Estimates, from a fitted model

Columns: ML-estimated forbidden gap [electron volts]; ML-estimated thermal conductivity [W m⁻¹ K⁻¹]; ML-estimated energy of formation [eV per atom]; ML-estimated Debye temperature [K]; ML-estimated average volume per atom [Å³]
Mo1 O1 Se1, 1.4 21 -1.3 320 15.85
Cu0.8Cd0.2MgS2O8, 3.3 3.1 -1.8 470 11.60
In6 Sn1 Te10, 0.9 0.65 -0.39 160 34.9
GdCo2O5, 1.3 4.0 -2.1 440 11.20
Y4AlBiS9, 2.0 0.9 -1.8 300 22.2
PbSe0.2S0.8, 0.36 1.4 -0.50 180 26.7
K0.2Na0.8AsSe2, 1.9 0.9 -0.61 180 26.8
K2InBr5, 3.5 0.58 -1.5 130 33.5
Ge2 In1 Rb1 Se6, 2.2 0.65 -0.66 170 28.9
Cu0.18HfSe1.7S0.3, 0.8 1.4 -1.4 220 23.0
Eu1 Na1 P1 S4, 2.4 1.3 -1.3 240 24.0
InP0.55Sb0.45, 0.58 6.7 -0.23 240 29.0
B3 Bi1 Mg6 S12, 2.5 1.3 -1.1 330 19.73
La4 Mg2 O23 Pm2 Ti6, 3.7 1.6 -3.5 510 11.94
Co2AsH12C4F5, 4.1 1.5 -0.69 280 9.75
Ba2.96Pb0.04Bi2TeO9, 2.3 1.1 -2.1 300 16.42
Ag1 Eu1 Sb1 Se3, 1.3 0.56 -0.9 180 26.3
PrSeBr, 2.6 0.9 -2.2 190 29.5
Co1 Cu1 Se2, 0.29 5.5 -0.33 250 18.11
Ba0.95Pb0.05CuTeF, 2.1 1.2 -2.1 210 22.9
Ca4 Cl2 Fe3 Nb1 O10, 2.0 3.3 -2.6 420 14.05
GeSb3.8B0.2Te7, 0.43 0.70 -0.14 170 30.6
Cd1 Se1 Te4 Zn4, 2.0 2.3 -0.62 210 27.9
Cs6 Hf1 I18 Si2, 2.1 0.33 -1.2 99 43.7